Machine-learning estimates (not first-principles results).

Formula, Symmetry, Theory, Remark, Result
ZrSe₂ (0001)/SnTe (110) junction, -, ML-r2SCAN+rVV10 with HSE06 band edges, -, VBO (film − the substrate) -0.90 eV
Cs6 Pd1 Rb2, #225, ML-r2SCAN+rVV10, -, shear modulus μ 3.60 GPa
TlPS4, I-4, ML-r²SCAN, -, electronic dielectric permittivity ε_el (r2SCAN meta-GGA) 6.14
yttrium orthoarsenate, #141, ML-r²SCAN, -, mean κ_lat at room temperature with no phonon–isotope scattering (r2SCAN phonon BTE) 12.9 W m-1 K-1
Ta₂Ni (110) on Ti (10-10), -, ML-r2SCAN+rVV10, this method failed a lab check, interfacial work of separation 5.33 J m-2
Zr₀.₄Zn₀.₃₈Te₀.₁₅Si₀.₀₇O₁.₆₂ glass, -, ML-r2SCAN+rVV10, a learned potential made the glass, modulus of elasticity 94 GPa
K2 Pd1 Sb2 Se6, #147, ML-r2SCAN+rVV10, -, estimated band gap 0.56 eV
As₁₇S₂₈Si₅₅ glass, -, ML-r2SCAN with HSE06's shift, a learned potential made the glass; this method failed a lab check, estimated Tauc band gap 1.64 eV
Ca1 Ge1 Pt2, #194, ML-r²SCAN, -, intraband plasma frequency 5.69 eV
barium gallate (001) surface, #4, ML-r²SCAN, -, E_ads(O) from r2SCAN 2.09 eV
Cr1 La1 Mn1 Si2, #38, ML-r²SCAN, -, estimated band gap 0.00 eV
Ta₂Se/ML SnO contact, -, ML-r2SCAN+rVV10 with HSE06 band edges, this method failed a lab check, n-type barrier height 1.64 eV